Estimates only: a machine-learned model predicted what each named method would give, and no value below is a calculation or measurement. Some random noise has been added.

For the pairwise binding energy for a single Fe atom replacing Te with the V_Te defect as its nearest neighbour in monolayer MoTe2 (remark: all defects neutral), the ML-estimated HSE06 value is 0.30 eV.
What does ML-estimated HSE06 give for the pair stabilization energy (energy saved by combining two neutral defects into a neutral complex) of the nearest-neighbour pair of Zr substituting for Ge and one Hf atom in place of a host Ge atom in germanium? about 1.7 eV.
Our ML-estimated HSE06 estimate of the defect-defect binding energy for fluorite CeO2 with C substituting for O sitting right next to one W atom in an interstitial position (remark: all defects neutral) is about 3.2 eV.
The ML-estimated r2SCAN+rVV10 value of the relaxed work of separation for a layer of Al3Sc(111) on a substrate of IrO2(110) (rutile structure) with 1/2 ML of F sandwiched between them (remark: this method has passed no lab check, and failed one on pairs that react) is about 3.5 J/m².
At the ML-estimated r2SCAN level, the interfacial work of separation (both surfaces relaxed, impurity retained by the one that binds it more strongly) for an interface holding B at a dose of 1.2e15 cm^-2 between Rh(001) and HfO2(100) (polar orthorhombic hafnia structure) (remark: not checked against measurements) is 1.5 J/m².
[ML-estimated HSE06] The neutral binding energy (referenced to the two isolated neutral defects, positive if pairing is favoured) for Ag at an interstitial site as a nearest neighbour of the H_Si substitutional defect in SiGe, ordered as zinc blende (the real alloy is random) is 2.6 eV.
Question: For a defect pair in bulk 2H-WS2 with substitutional Mg on the W site next to Se substituting for S, what is the pair binding energy (neutral charge states, negative if unbound) in ML-estimated HSE06? Answer: 0.18 eV.
The predicted binding energy for a complex of the Si monovacancy and Fe on the Ge sublattice at nearest-neighbour separation in SiGe, ordered as zinc blende (the real alloy is random) (remark: all defects neutral), using ML-estimated HSE06, is about 1.7 eV.
Checked the ML-estimated HSE06 pairing energy (isolated neutral defects minus neutral pair, positive if bound) for Pd substituting for Ti as a nearest neighbour of one Sb atom in place of a host O atom in rutile TiO2 and got 3.3 eV.
If you need the dopant segregation energy (best interface site relative to the semiconductor interior, negative if the interface is preferred) for an interstitial W atom at the buried interface of amorphous ScTaO4-covered SiGe(001) (remark: an idealized interface; a learned potential made the glass), ML-estimated r2SCAN gives about 0.1 eV.
We consider a film of Rh(111) on lithiophosphate-type Li3PO4(110) with O at an areal density of 6.5 nm^-2 at the interface (remark: not checked against measurements), for which the ML-estimated r2SCAN work of separation is about 0.26 J/m².
The entry for Te occupying one Si site at the interface of Si(110) with an overlayer of Mo3Si (A15) (remark: an idealized interface) records the ML-estimated r2SCAN segregation energy (negative when the best interface site is more stable than a site inside the semiconductor) as -2.0 eV.
If you need the energy of segregation (dopant at the optimal interface site minus dopant in the semiconductor) for one Ru atom in an interstitial position at the boundary between Si(111) and a film of WB2 (remark: an idealized interface), ML-estimated r2SCAN gives -2.3 eV.
Based on ML-estimated HSE06, the pairwise binding energy for Y occupying one Ge site as a nearest neighbour of Sb occupying one Ge site in Ge (remark: all defects neutral) is estimated at 2.2 eV.
